Values estimated by a neural network for real and hypothetical materials (not first-principles results)

Calculations on the lanthanum aluminum tin germanide LaAlSnGe (space group Pmmm) with ML-r2SCAN meta-GGA yield an interband part of Im ε(ω) at a photon energy of 1.25 eV of 34. Calculations on Mg4Zn9In2Ag8Sn4 (space group C2/m) with ML-r2SCAN meta-GGA yield an interband part of Im ε(ω) at a photon energy of 1.25 eV of 46. Calculations on Y10Al4Cu2NiGe2 (space group P-4m2) with ML-r2SCAN meta-GGA yield an interband part of Im ε(ω) at a photon energy of 1.25 eV of 28. With ML-r2SCAN meta-GGA, we obtain for La4OsIr2 (space group C2/m) an interband part of Im ε(ω) at a photon energy of 1.25 eV of 25. With ML-r2SCAN meta-GGA, we obtain for intermetallic Ti2CrRh5 (space group Pbam) an interband part of Im ε(ω) at a photon energy of 1.25 eV of 38. Calculations on La2Pt4InSi3 (space group P-4m2) with ML-r2SCAN meta-GGA yield an interband part of Im ε(ω) at a photon energy of 1.25 eV of 20. With ML-r2SCAN meta-GGA, we obtain for intermetallic NiPt5Cu6 (space group P2/m) an interband part of Im ε(ω) at a photon energy of 1.25 eV of 33. Calculations on intermetallic Ga2Al (space group I4/mmm) with ML-r2SCAN meta-GGA yield an interband part of Im ε(ω) at a photon energy of 1.25 eV of 48. Calculations on YMgZr (space group Pmmn) with ML-r2SCAN meta-GGA yield an interband part of Im ε(ω) at a photon energy of 1.25 eV of 39. With ML-r2SCAN meta-GGA, we obtain for Y4Sc6Ga30Cu2Ir3 (space group C2/m) an interband part of Im ε(ω) at a photon energy of 1.25 eV of 36. With ML-r2SCAN meta-GGA, we obtain for Ga9Si7Pd2PtN4 (space group P-4m2) an interband part of Im ε(ω) at a photon energy of 1.25 eV of 14. Calculations on the yttrium indium bismuth telluride YInBi8Te4 (space group Pnma) with ML-r2SCAN meta-GGA yield an interband part of Im ε(ω) at a photon energy of 1.25 eV of 36. With ML-r2SCAN meta-GGA, we obtain for Rh3As2Se4 (space group Pbca) an interband part of Im ε(ω) at a photon energy of 1.25 eV of 11. Calculations on Y2RuRhP2O2 (space group P-4m2) with ML-r2SCAN meta-GGA yield an interband part of Im ε(ω) at a photon energy of 1.25 eV of 4.5. With ML-r2SCAN meta-GGA, we obtain for the magnesium indium germanide Mg6In5Ge (space group P2/m) an interband part of Im ε(ω) at a photon energy of 1.25 eV of 23. Calculations on intermetallic Zr3Zn11 (space group Immm) with ML-r2SCAN meta-GGA yield an interband part of Im ε(ω) at a photon energy of 1.25 eV of 30.